Estimated by a model fitted to DFT

With ML-estimated r²SCAN+rVV10, we obtain for P42/mnm CrO2(110) on F-43m YNiSb(110) (remark: this method failed a lab check: work of separation) a work of separation of 2.6 J/m².
Calculations on W(100) [Im-3m] grown on YSi2(101) [I41/amd] with ML-estimated r²SCAN+rVV10 yield a work of separation of 4.51 J/m².
With ML-estimated r²SCAN+rVV10, we obtain for K2PtCl6(100) [Fm-3m] grown on BaBr2(100) [Pnma] a work of separation of 0.25 J/m².
Calculations on PrHg(110) [Pm-3m] grown on MnF2(100) [P42/mnm] with ML-estimated r²SCAN+rVV10 (remark: this method failed a lab check: work of separation) yield a work of separation of 1.48 J/m².